Machine-learning estimates, not calculations

Q: What does ML-HSE06 give for a Ca-on-Si substitution next to a B-on-Si substitution in 3C-SiC (F-43m, cubic) (remark: shallow levels aren't counted)?
A: The transition level below conduction band (+1/0) is 2.01 eV.

Q: What does estimated HSE06 give for a Sr-on-Hf substitution next to an Al-on-Hf substitution in m-HfO2 (remark: shallow levels aren't counted)?
A: The transition level below conduction band (0/-1) is 4.89 eV.

Task: estimate the ML-predicted HSE06 result for a native O interstitial next to a Ge-on-In substitution in InGaZnO4 (P2/m, monoclinic) (alloy in an ordered configuration) (remark: shallow levels aren't counted).
Answer: transition level below conduction band (+2/+1) 2.77 eV

Task: estimate the ML-predicted HSE06 result for Ca on Al's site next to interstitial Cr in alpha-Al2O3 (R-3c) (remark: shallow levels aren't counted).
Answer: transition level below conduction band (+1/0) 4.14 eV

Task: estimate the ML-predicted HSE06 result for Se on S's site next to a vacancy of W in 2H-WS2 (P63/mmc) (remark: shallow levels aren't counted).
Answer: transition level below conduction band (-1/-2) 0.71 eV

Task: estimate the ML-predicted HSE06 result for a Sc-on-Al substitution next to a Mn-on-Al substitution in w-AlN (remark: shallow levels aren't counted).
Answer: transition level below conduction band (0/-1) 3.26 eV

Task: estimate the surrogate HSE06 result for a Zn-on-Si substitution next to a Ge-on-Si substitution in beta-Si3N4 (P6_3/m, hexagonal) (remark: shallow levels aren't counted).
Answer: transition level below conduction band (-2/-4) 0.33 eV

Q: What does estimated HSE06 give for a Si-on-B substitution next to a Nb-on-B substitution in BN (F-43m, cubic) (remark: shallow levels aren't counted)?
A: The transition level below conduction band (+2/+1) is 2.9 eV.

Q: What does ML-HSE06 give for a La-on-Ga substitution next to an In-on-Ga substitution in wurtzite GaN (remark: shallow levels aren't counted)?
A: The transition level below conduction band (+1/0) is 2.99 eV.

Task: estimate the ML-predicted HSE06 result for Ni at an interstitial site next to Co at an interstitial site in diamond cubic Si (remark: shallow levels aren't counted).
Answer: transition level below conduction band (+1/0) 0.12 eV

Q: What does surrogate HSE06 give for a P-on-Zr substitution next to a F-on-O substitution in monoclinic ZrO2 (remark: shallow levels aren't counted)?
A: The transition level below conduction band (-2/-4) is 0.15 eV.